Surrogate-model predictions

{"compound": "SiC", "space_group": "P63mc", "system": "migration of interstitial Zr, 4H, charge +2", "method": "ML-predicted HSE06", "kinetic barrier to long-range diffusion [eV]": 2.14}
{"compound": "diamond cubic Si", "space_group": "Fd-3m", "system": "F_Si-S_Si complex", "method": "surrogate HSE06", "binding energy (positive if they attract) (F_Si(+1) + S_Si(+1) → F_Si–S_Si(+2)) [eV]": 2.43}
{"compound": "monoclinic HfO2", "system": "C on O's site next to interstitial Na", "method": "surrogate HSE06", "binding energy of the pair in charge state -1 [eV]": 0.81}
{"compound": "Si2N2O", "space_group": "Cmc21", "system": "complex of La substituting for Si and Ta at a Si site", "method": "ML-estimated HSE06", "binding energy for E_F pinned at the valence band's top [eV]": 0.22}
{"compound": "α-Al2O3", "system": "Mg atom occupying an Al site next to a Se atom occupying an O site", "method": "ML-estimated HSE06", "remark": "shallow levels aren't counted", "energy of the +4/+2 transition below the conduction band bottom [eV]": 7.6}
{"compound": "2H-WSe2", "space_group": "P63/mmc", "system": "nearest-neighbour pair of Si on the W sublattice and interstitial Cr", "method": "ML-estimated HSE06", "charge-conserving binding energy for Si_W(-2) + Cr_i(+2) → Si_W–Cr_i(0) [eV]": 2.19}
{"compound": "monoclinic ZrO2", "system": "N interstitial next to substitutional Fe on the Zr site", "method": "ML-HSE06", "remark": "shallow levels aren't counted", "ε(+1/0) above the valence band maximum [eV]": 2.27}
{"compound": "β-Ga2O3", "system": "substitutional P on the O site directly beside Al at a site normally held by Ga", "method": "ML-predicted HSE06", "remark": "shallow levels aren't counted", "+1/-1 level below the conduction band minimum [eV]": 1.53}
{"compound": "HfZrO4", "space_group": "Pc", "system": "complex of a Be atom occupying a Zr site and interstitial Fe, an ordered alloy", "method": "ML-estimated HSE06", "remark": "shallow levels aren't counted", "thermodynamic charge transition level (-2/-3) from the valence band [eV]": 5.53}
{"compound": "alpha-GaN", "system": "Se occupying one N site and W at a site normally held by Ga side by side", "method": "surrogate HSE06", "binding energy associated with Se_N(+1) + W_Ga(0) → Se_N–W_Ga(+1) [eV]": 0.45}
{"compound": "wurtzite AlN", "system": "Al on N's site next to Ga on Al's site", "method": "estimated HSE06", "remark": "shallow levels aren't counted", "transition level above valence band (+1/0) [eV]": 3.15}
{"compound": "zircon-type HfSiO4", "system": "Cu on Si's site next to N on O's site", "method": "ML-estimated HSE06", "remark": "shallow levels aren't counted", "E_C − ε(+4/+2) [eV]": 6.03}
{"compound": "wurtzite ZnO", "system": "substitutional Ga on the Zn sublattice paired with Hf substituting for Zn", "method": "ML-HSE06", "binding energy with pair and constituents neutral [eV]": -0.87}